1. Co3 Ir1 Pt4 (P-3m1, no. 164), (0001) facet: ML-DFT-r2SCAN electron work function 5.15 eV
2. Co2 Fe5 Ni1 (I4/mmm, no. 139), (103) facet: ML-DFT-r2SCAN electron work function 4.35 eV
3. Bi1 Ca5 Si2 (I4/mcm, no. 140), (112) facet: ML-DFT-r2SCAN electron work function 2.39 eV
4. Sb2Cu3Sn5 (P4/nbm), (001) surface: ML-DFT-r2SCAN electron work function 4.44 eV
5. As1 Ge5 V3 (C2, no. 5), (201) facet: ML-r2SCAN+rVV10 electron work function 4.47 eV
6. C2 Pa1 Y1 (R-3m, no. 166), (10-17) facet: ML-DFT-r2SCAN electron work function 2.49 eV
7. Ag4 In1 K4 (I4/mmm, no. 139), (112) facet: ML-DFT-r2SCAN electron work function 2.15 eV
8. B1 Mn2 Si3 (P2_12_12_1, no. 19), (012) facet: ML-DFT-r2SCAN electron work function 4.71 eV